Estimates from a network trained on simulations for known or invented materials (not simulated directly):

Compound & Symmetry & Theory & Electron effective mass m* [m0] \\
\hline
Sn16H12N2O3 & R3c & ML-r2SCAN+rVV10 & 0.63 \\
MgCrGe4O10 & P4/ncc & ML-r2SCAN+U & 0.46 \\